ML-r2SCAN+rVV10 predicts that Ca6Ni2Pt (P-31m, no. 162) has a reflectance at the dip of 44.8 %.
ML-DFT-r2SCAN predicts that Ce8U7P8OsO8 (P4/nmm) has a reflectance at the dip of 31.9 %.
ML-r2SCAN+rVV10 gives Cs6Gd6Bi6Te2Se (P4mm, no. 99) a reflectance at the dip of 26.6 %.
ML-DFT-r2SCAN predicts that YScPdAg (P4mm, no. 99) has a reflectance at the dip of 26.6 %.
ML-DFT-r2SCAN predicts that HfNbCS (P-6m2, no. 187) has a reflectance at the dip of 31.9 %.
ML-DFT-r2SCAN gives TiMo2Al2C2 (P63/mmc) a reflectance at the dip of 42.7 %.
ML-DFT-r2SCAN predicts that CaPdZnGe2 (I-4m2) has a reflectance at the dip of 36.3 %.
ML-DFT-r2SCAN gives Ti3Cu4Zn (R-3m, no. 166) a reflectance at the dip of 39.5 %.